{"formula": "β-Al0.5In0.25Ga1.25O3/β-Al1.25Ga0.75O3 on β-Al0.25In0.25Ga1.5O3(010)", "xc": "an ML model of a dielectric-dependent hybrid+SOC", "remark": "this method failed a lab check", "conduction band offset of β-Al1.25Ga0.75O3 with respect to β-Al0.5In0.25Ga1.25O3 [eV]": 1.01}